The numbers that follow are not calculations or measurements: all are machine-learned estimates of what the specified method would give. Some random noise has been added.

For a system consisting of Ag at an interstitial site trapped by a cluster of two Zn substituted next to a vacancy in Ge (Fd-3m) (remark: all defects neutral), the ML-HSE06 binding energy of the added interstitial is about 3.14 eV.
The ML-HSE06 value of the interstitial trapping energy (energy before capture minus energy after, neutral charge states throughout) for interstitial Nb held at a cluster of one Ga substituted next to a vacancy in germanium is 2.93 eV.
The short answer is that the ML-HSE06 defect binding energy (pair and separate parts all uncharged, positive means bound) for the nearest-neighbour configuration of one Au atom in place of a host Si atom and the Sr_Ge substitutional defect in SiGe is 1.47 eV.
Modelling the defect in silicon made by adding the Mn interstitial to the vacancy-centred MgV cluster (remark: all defects neutral) with ML-HSE06, one finds that the interstitial-to-cluster binding energy is 2.5 eV.
The ML-HSE06 functional places the neutral binding energy (referenced to the two isolated neutral defects, positive if pairing is favoured) for a single Pt atom replacing Ge directly beside an extra Hf atom between lattice sites in SiGe, ordered as zinc blende (the real alloy is random) at 2.1 eV.
Density functional theory with ML-HSE06 puts the pair dissociation energy (energy needed to split the neutral pair into isolated neutral defects) for Sc at an interstitial site adjacent to interstitial Ru in SiGe (F-43m) at 1.3 eV.
Note that the ML-HSE06 capture energy (drop in energy on adding one neutral interstitial to the neutral cluster) for a vacancy with three B on neighbouring lattice sites in silicon after capturing the Co interstitial is about 3.3 eV.
When an extra Pt atom between lattice sites in the first coordination shell of the Zn-on-Si substitution in SiGe, ordered as zinc blende (the real alloy is random) is treated with ML-HSE06, the neutral complex binding energy is 1.5 eV.
For the pair binding energy (neutral charge states, negative if unbound) for the 1NN complex of one Al atom in place of a host Ge atom with Re on the Ge sublattice in SiGe, the ML-HSE06 value is 0.30 eV.
Question: For Ge containing interstitial Ni attached to the S2V cluster, what is the attachment energy (one extra neutral interstitial joining a neutral cluster, positive if bound) in ML-HSE06? Answer: 2.14 eV.
The ML-HSE06 functional places the pairwise binding energy for the first-neighbour pair formed by Br substituting for Ge and Ru at a site normally held by Ge in Ge (Fd-3m) (remark: all defects neutral) at 1.3 eV.
For an extra H atom between lattice sites paired with substitutional Zn on the Si site at nearest-neighbour distance in SiGe (F-43m), the neutral-pair binding energy (positive when the pair is more stable than its separate neutral parts) at the ML-HSE06 level of theory is about 1.8 eV.
